Estimates from a network trained on simulations for materials that may not exist:

amorphous Ga11As6Se54Te29 / ML-r2SCAN+D3 (remark: a learned potential made the glass) / predicted E_g excluding tail states: 1.1 eV